1. gallium vanadate (Cmcm, orthorhombic), native O interstitial: ML-r²SCAN with HSE06 band edges (remark: further charges may be stable) acceptor ionization energy (0/−) 3.24 eV
2. hafnium molybdate (C2/c, monoclinic), Zn atom occupying a Hf lattice site: ML-r²SCAN with HSE06 band edges (remark: further charges may be stable) acceptor ionization energy (0/−) 1.15 eV